ML-DFT (r2SCAN) predicts that a BaHf gate on a-SiO2 (remark: a learned potential made the glass) has a rigid work of separation of 2.57 J m⁻². ML-DFT (r2SCAN) predicts that the (311) surface of Mn3V5Ru5Rh (Pm-3m) has a surface formation energy of 2.76 J m⁻². ML-r2SCANh predicts that Ba2PdPuO6 (Fm-3m) has a static dielectric constant κ of 24.1. ML-HSE06+SOC gives the junction between In0.0625Al0.9375As0.4375Sb0.5625 and In0.1875Al0.8125As0.6875Sb0.3125 on a (001) InP substrate (remark: this method failed a lab check) a valence-band offset (In0.0625Al0.9375As0.4375Sb0.5625 minus In0.1875Al0.8125As0.6875Sb0.3125) of 0.15 eV. ML-r2SCAN with HSE06 band edges predicts that a Cr self-interstitial in Ag2Cr2SnS6 (C2/m) (remark: further charges may be stable) has a transition level ε(+1/0) measured from the VBM of 1.72 eV. ML-hybrid DFT (HSE06) predicts that glassy Se52Si20S18Ge10 (remark: a learned potential made the glass) has an estimated Eg (without band tails) of 2.76 eV. ML-r2SCAN with hybrid band edges gives a-Ga0.6La0.4O1.5/1L-MoS2 (remark: a learned potential made the glass; this method failed a lab check) an electron injection barrier of 2.28 eV. ML-r2SCAN+rVV10 with HSE06 band edges gives C2/m Ni3Sn4(100) on I-42d ZnGeAs2(110) (remark: this method failed a lab check) an n-SBH of 0.69 eV. ML-r2SCAN+rVV10 predicts that the SrCaSn(001) (Pnma)/carbon(111) (Fd-3m) interface (remark: this method failed a lab check) has a W_sep of 3.21 J m⁻². ML-DFT (r2SCAN) gives Ca4Ta2WO12 (R-3) a static dielectric constant κ of 33.4. ML-DFT (r2SCAN) gives glassy Si0.84Al0.16O0.96N0.64 (remark: a learned potential made the glass) a low-frequency dielectric constant of 6.31. ML-DFT (r2SCAN) predicts that a (104) slab of La2Y3Sc3In8 (P4/mmm) has a work function Φ of 3.62 eV.